ML estimates for possibly hypothetical materials

ML-r2SCAN+rVV10 predicts that amorphous PMgOx (P:Mg = 86:14) (remark: a learned potential made the glass) has a dens. of 2.5 g/cm³. ML-r2SCAN+rVV10 predicts that amorphous Al0.47Si0.27Pb0.19Ti0.07Ox (remark: a learned potential made the glass) has a formation energy per atom (E_form) of -2.9 eV atom⁻¹. an ML model of the study of adsorption in HSE06+D4 (starting from r2SCAN's structures) predicts that the (112) surface of tetragonal YbNiRhGe2 (ytterbium nickel rhodium germanide) in P4/nmm has a HCOO adsorption energy (HSE06+D4) of -2.7 eV. an ML model of a dielectric-dependent hybrid + SOC gives β-Al0.25Ga1.75O3/β-Al1.25In0.25Ga0.5O3 on β-Ga2O3(010) (remark: this method failed a lab check) a barrier height for holes going from β-Al0.25Ga1.75O3 to β-Al1.25In0.25Ga0.5O3 of 0.2 eV. ML-r2SCAN+rVV10 gives P-3m1 CaMg2As2(0001) on I-42d AgGaS2(110) (remark: this method failed a lab check) a work of separation W_sep of 0.9 J/m^2. ML-HSE06 hybrid DFT predicts that monoclinic SrMg3Al2Ge2O10F2 in C2 has a predicted band gap Eg of 5.8 eV. an ML model of a dielectric-dependent hybrid + SOC predicts that a BaZr0.75Ti0.25O3/LaGaO3 heterostructure (substrate: BiScO3(001)) (remark: this method failed a lab check) has a barrier height for holes going from BaZr0.75Ti0.25O3 to LaGaO3 of -0.2 eV. ML-r2SCAN meta-GGA gives CaLaNi2Ge4 in Amm2 a ħω_p of 4.4 eV. ML-RPBE gives the (10-11) surface of trigonal MnRu2InN (manganese ruthenium indium nitride) in P-3m1 a RPBE adsorption energy of H of -0.4 eV. ML-r2SCAN meta-GGA predicts that hexagonal Ni-Ti-In compound Ni3Ti2In3 in P6_3/mcm has a predicted band gap Eg of 0.0 eV. ML-r2SCAN+rVV10 with HSE06 band edges gives LaSb5O12(10-14) [R-3m] with a ZrSi2(021) [Cmcm] overlayer (remark: this method failed a lab check) a φBn of 1.1 eV. ML-r2SCAN meta-GGA predicts that orthorhombic Ba3InCu2Ag2Au4 in Fmmm has a formation energy per atom of -0.4 eV atom⁻¹. ML-r2SCAN+rVV10 gives the interface between Al(111) and Si2N2O(110) (remark: this method failed a lab check) a work of separation W_sep of 1.7 J/m^2. ML-r2SCAN meta-GGA predicts that triclinic C11H11IN4O in P-1 has a hole effective mass of 7 m_e. ML-r2SCAN meta-GGA gives tetragonal La2NiPdC (lanthanum nickel palladium carbide) in P4/mmm a G-modulus of 37 GPa. an ML model of a dielectric-dependent hybrid + SOC predicts that a KTaO3/CaGeO3 heterostructure (substrate: AgSbO3(001)) (remark: this method failed a lab check) has a barrier height for electrons going from KTaO3 to CaGeO3 of 0.2 eV.